Estimated by a model fitted to DFT

[estimated hybrid DFT (HSE06)] ZB GaAs, complex formed by a substitutional rhenium impurity at the gallium site and a substitutional phosphorus impurity at the arsenic site (Re_Ga–P_As) (remark: shallow levels aren't counted): transition level above valence band (+2/+1) = 0.16 eV
[ML-predicted hybrid DFT (HSE06)] 4H-SiC, complex formed by the nitrogen interstitial and a substitutional scandium impurity at the silicon site (N_i–Sc_Si): binding energy (positive if they attract) (Sc_Si(-1) + N_i(-1) → Sc_Si–N_i(-2)) = 0.16 eV
[ML-estimated DFT (r2SCAN)] wurtzite ZnO (P6_3mc, No. 186), Br_i diffusion, 3+ charge state: migration barrier = 1 eV
[ML-estimated hybrid DFT (HSE06)] alpha-Ge, complex formed by the chromium interstitial and a substitutional copper impurity (Cr_i–Cu_Ge): binding energy (positive if they attract) (Fermi level at the conduction band's bottom) = 1.42 eV
[surrogate hybrid DFT (HSE06)] monoclinic HfO2 (P21/c), Be on Hf's site next to Mg on Hf's site: binding energy (positive if they attract) (Be_Hf(0) + Mg_Hf(-2) → Be_Hf–Mg_Hf(-2)) = 1.07 eV
[ML-predicted hybrid DFT (HSE06)] theta-Al2O3, complex formed by the potassium interstitial and a substitutional titanium impurity at the aluminum site (K_i–Ti_Al) (remark: shallow levels aren't counted): transition level above valence band (+1/0) = 4.9 eV
[ML-predicted hybrid DFT (HSE06)] c-Si, complex formed by a substitutional palladium impurity and a substitutional bismuth impurity (Pd_Si–Bi_Si): binding energy (positive if they attract) (Bi_Si(0) + Pd_Si(-1) → Bi_Si–Pd_Si(-1)) = 0.79 eV
[ML-predicted hybrid DFT (HSE06)] bixbyite In2O3, complex formed by the nitrogen interstitial and a substitutional tellurium impurity at the oxygen site (N_i–Te_O): binding energy (positive if they attract) (between neutral defects) = 0.08 eV